Estimates for ideal, clean interfaces

Q: What does ML-predicted r2SCAN+rVV10 give for Fd-3m LaMg2(111) on Pnma SrGd2O4(100) (remark: this method failed a lab check: work of separation)?
A: The work of separation (WoS) is 1.09 J m⁻².

Q: What does ML-predicted r2SCAN+rVV10 give for a film of anti-bixbyite magnesium phosphide (110) on monoclinic barium bismuthate (010)?
A: The work of separation (WoS) is 1.9 J m⁻².

Q: What does ML-predicted r2SCAN+rVV10 give for a film of MoSi2-type TaNi2(001) on cubic gallium phosphide (110) (remark: this method failed a lab check: work of separation)?
A: The work of separation (WoS) is 3.16 J m⁻².

Task: estimate the ML-predicted r2SCAN+rVV10 result for a film of tetragonal tantalum dioxide (101) on L12 NbIr3(110).
Answer: work of separation (WoS) 3.64 J m⁻²

Q: What does ML-predicted r2SCAN+rVV10 give for Ag(001) on ZnF2(100) (rutile structure) (remark: this method has passed no lab check, and failed one on pairs that react)?
A: The interfacial cleavage energy is 0.48 J m⁻².

Task: estimate the ML-predicted r2SCAN+rVV10 result for a film of orthorhombic copper germanide (001) on orthorhombic ZrPtGe(100).
Answer: work of separation (WoS) 3.54 J m⁻²

Task: estimate the ML-predicted r2SCAN+rVV10 result for a film of fcc silver(100) on marcasite-type nickel diantimonide (101).
Answer: work of separation (WoS) 1.6 J m⁻²

Task: estimate the ML-predicted r2SCAN+rVV10 result for a film of cubic iron(110) on ilmenite-type calcium stannate (10-14) (remark: this method failed a lab check: work of separation).
Answer: work of separation (WoS) 2.02 J m⁻²

Task: estimate the ML-predicted r2SCAN+rVV10 result for cerium(001) on a TaN-terminated tantalum nitride (10−11) (tungsten carbide type) substrate (remark: this method has passed no lab check, and failed one on pairs that react).
Answer: interfacial cleavage energy 3.44 J m⁻²

Q: What does ML-predicted r2SCAN+rVV10 give for a film of β-WP2(010) on orthorhombic diniobium carbide (100)?
A: The work of separation (WoS) is 4.46 J m⁻².

Q: What does ML-predicted r2SCAN+rVV10 give for a film of rhombohedral magnesium carbonate (10-14) on tetragonal AgYTe2(100)?
A: The work of separation (WoS) is 0.25 J m⁻².

Task: estimate the ML-predicted r2SCAN+rVV10 result for a film of trigonal calcium metaantimonate (10-12) on scheelite-type SrZnF4(001).
Answer: work of separation (WoS) 1.22 J m⁻²

Q: What does ML-predicted r2SCAN+rVV10 give for a film of rhombohedral RbErS2(0001) on cubic lithium sulfide (111)?
A: The work of separation (WoS) is 0.25 J m⁻².

Task: estimate the ML-predicted r2SCAN+rVV10 result for a film of cubic LuPd(100) on hexagonal AuSn(10-11).
Answer: work of separation (WoS) 3.13 J m⁻²

Q: What does ML-predicted r2SCAN+rVV10 give for a film of monoclinic arsenic triselenide (010) on perovskite lanthanum lutetium oxide (100)?
A: The work of separation (WoS) is 0.53 J m⁻².

Q: What does ML-predicted r2SCAN+rVV10 give for a film of hexagonal nickel antimonide (10-11) on rhombohedral copper gallium oxide (01-12) (remark: this method failed a lab check: work of separation)?
A: The work of separation (WoS) is 1.18 J m⁻².

Task: estimate the ML-predicted r2SCAN+rVV10 result for a film of rutile ruthenium dioxide (110) on hexagonal ruthenium(0001).
Answer: work of separation (WoS) 2.66 J m⁻²

Task: estimate the ML-predicted r2SCAN+rVV10 result for a film of fcc nickel(111) on rock-salt holmium arsenide (100).
Answer: work of separation (WoS) 2.43 J m⁻²

Q: What does ML-predicted r2SCAN+rVV10 give for a film of cubic strontium oxide (100) on silica(100) (I-42d)?
A: The work of separation (WoS) is 0.7 J m⁻².

Q: What does ML-predicted r2SCAN+rVV10 give for yttrium(0001) on a MnP-type platinum silicide (111) substrate (remark: this method has passed no lab check, and failed one on pairs that react)?
A: The interfacial cleavage energy is 3.68 J m⁻².

Task: estimate the ML-predicted r2SCAN+rVV10 result for a film of β′-NbRu(110) on rhombohedral RbHoS2(10-11) (remark: this method failed a lab check: work of separation).
Answer: work of separation (WoS) 1.29 J m⁻²

Q: What does ML-predicted r2SCAN+rVV10 give for P-31c Ti3O(0001) on P4/mmm CoPt(100)?
A: The work of separation (WoS) is 5.43 J m⁻².

Task: estimate the ML-predicted r2SCAN+rVV10 result for a film of B2 TiRe(100) on rock-salt terbium monotelluride (100).
Answer: work of separation (WoS) 2.71 J m⁻²

Task: estimate the ML-predicted r2SCAN+rVV10 result for P4/mmm TaRu(110) on R-3 Y6WO12(10-11) (remark: this method failed a lab check: work of separation).
Answer: work of separation (WoS) 2.64 J m⁻²